# Surrogate-model predictions for real and hypothetical materials

- CuZnSeS (#160): ML-r2SCAN meta-GGA energy width ΔE of the hyperbolic window 0.000 eV
- ScMg2Rh (#63): ML-r2SCAN meta-GGA energy width ΔE of the hyperbolic window 0.000 eV
- CaSr3V4 (#123): ML-r2SCAN meta-GGA energy width ΔE of the hyperbolic window 0.000 eV
- Ag4Zn3Al (#139): ML-r2SCAN meta-GGA energy width ΔE of the hyperbolic window 0.000 eV
- LaReAs2 (#166): ML-r2SCAN meta-GGA energy width ΔE of the hyperbolic window 0.000 eV
- Sc3MoBi (#65): ML-r2SCAN meta-GGA energy width ΔE of the hyperbolic window 0.000 eV
- Hf3N2As (#194): ML-r2SCAN meta-GGA energy width ΔE of the hyperbolic window 0.000 eV
- Sr2PdAuN (P21212): ML-r2SCAN meta-GGA energy width ΔE of the hyperbolic window 0.083 eV
- Sc6SiGe2Se3 (#12): ML-r2SCAN meta-GGA energy width ΔE of the hyperbolic window 0.000 eV
- RhAgGe2 (#166): ML-r2SCAN meta-GGA energy width ΔE of the hyperbolic window 0.000 eV
- Nb6Sb2C (#12): ML-r2SCAN meta-GGA energy width ΔE of the hyperbolic window 0.000 eV
- MoIr5 (Cmmm): ML-r2SCAN meta-GGA energy width ΔE of the hyperbolic window 0.000 eV